Approximate values from a learned model for real and hypothetical materials (not first-principles results)

ML-r²SCAN+rVV10 with HSE06 band edges run on cubic HoTe(100) contact on β-Mg2V2O7(001) (remark: this method failed a lab check; 4f levels left out) finished: Schottky barrier Φn = 0.41 eV
ML-r²SCAN+rVV10 with HSE06 band edges run on hexagonal Pd2Si(11-21) contact on orthorhombic AlGaN2(100) [wurtzite (11-20)] (remark: this method failed a lab check) finished: Schottky barrier Φn = 2.06 eV
ML-r²SCAN+rVV10 with HSE06 band edges run on hexagonal Zn(0001) contact on tetragonal Bi2O2Te(103) (remark: this method failed a lab check) finished: Schottky barrier Φn = -0.50 eV
ML-r²SCAN+rVV10 with HSE06 band edges run on orthorhombic Ti3B4(001) contact on tetragonal CdSiAs2(110) (remark: this method failed a lab check) finished: Schottky barrier Φn = 0.73 eV
ML-r²SCAN+rVV10 with HSE06 band edges run on cubic LuMg(100) contact on 4H SiC(10-10) (remark: this method failed a lab check) finished: Schottky barrier Φn = 1.64 eV
ML-r²SCAN+rVV10 with HSE06 band edges run on Pm-3m MgPd(110) on P63/mmc Na3Sb(10-11) (remark: this method failed a lab check) finished: Schottky barrier Φn = -0.08 eV
ML-r²SCAN+rVV10 with HSE06 band edges run on monoclinic Ta2Se3(10-1) contact on cubic CdTe(110) (remark: this method failed a lab check) finished: Schottky barrier Φn = 0.41 eV
ML-r²SCAN+rVV10 with HSE06 band edges run on monoclinic MoO2(10-1) contact on perovskite YScO3(001), lattice match 2 (remark: this method failed a lab check) finished: Schottky barrier Φn = 3.32 eV